Machine-learning estimates, not calculations

ML-estimated HSE06 run on bulk hexagonal BN, 1NN complex of an empty B lattice site with Ta substituting for B (remark: shallow levels aren't counted) finished: +1/0 thermodynamic level below the CBM = 3.41 eV
surrogate HSE06 run on bixbyite Y2O3, interstitial Hf in charge state +2 finished: migration energy = 2.06 eV
surrogate HSE06 run on quartz-type GeO2, Ti at a site normally held by Ge directly beside Se substituting for O finished: defect-pair binding energy for Se_O(+2) + Ti_Ge(+1) → Se_O–Ti_Ge(+3) = 1 eV
ML-HSE06 run on theta-Al2O3, La on the Al sublattice immediately neighbouring one O atom in an interstitial position finished: complex binding energy for total charge 0 = 0.61 eV